Estimates, from a fitted model

For each compound: ML-estimated lattice contribution to the thermal conductivity [W/mK]; ML-estimated formation enthalpy [eV/atom]; ML-estimated bulk modulus [GPa]
Nd0.2Li0.8Sn3 | 1.15 -0.28 48.3
SrSn2Bi2 | 1.33 -0.42 41.9
RuBeSb6 | 2.68 -0.15 77
Bi<sub>4</sub>SnHf<sub>2</sub>Te<sub>7</sub>Se<sub>4</sub> | 0.58 -0.54 39.1
Ga<sub>12</sub>Mg<sub>17</sub> | 1.84 -0.17 52
Ca<sub>0.188</sub>Eu<sub>0.752</sub>Fe<sub>4</sub>Sb<sub>12.08</sub> | 1.50 -0.21 87
Na<sub>1.26</sub>Ag<sub>0.54</sub>Se | 0.87 -0.9 29.3
AsScTe3 | 1.00 -0.71 32.3
Mg<sub>4</sub>TeSe<sub>2</sub>O | 4.22 -1.7 57
SmFeSO | 3.74 -2.2 93
SnAlMg | 3.27 -0.13 50
Bi<sub>6</sub>Ba<sub>4</sub>Se<sub>13</sub> | 0.78 -1.0 38.7
Cr<sub>5</sub>Yb<sub>3</sub>As<sub>11</sub> | 3.58 -0.62 89
Ti<sub>0.794</sub>Al<sub>1.1563</sub>Co<sub>0.0117</sub>W<sub>0.038</sub> | 9.7 -0.41 115
LaAg<sub>0.5</sub>Sb<sub>2</sub>Au<sub>0.5</sub> | 1.90 -0.8 73
Sn<sub>2</sub>Sr<sub>3</sub>P<sub>4</sub> | 2.21 -0.9 48.5